Estimates for ideal, clean interfaces

ML-estimated r2SCAN+rVV10 run on P4/mbm V3B2(110) on P63/m Nb3S4(10-10) finished: separation work = 3.18 J m⁻²
ML-estimated r2SCAN+rVV10 run on hexagonal Zr3Al3C5 (0001)/hexagonal Be (0001) stack finished: separation work = 2.47 J m⁻²
ML-estimated r2SCAN+rVV10 run on cubic Li (110)/tetragonal YSi2 (103) stack finished: separation work = 1.72 J m⁻²
ML-estimated r2SCAN+rVV10 run on hexagonal TaGe2 (10-10)/tetragonal Ta3B2 (100) stack finished: separation work = 4.34 J m⁻²